Estimated by a model fitted to DFT

hexagonal TlInS2(0001) covered by cubic NiSi2(111) by surrogate r²SCAN+rVV10 (remark: this method failed a lab check: work of separation) → work of separation 0.44 J/m²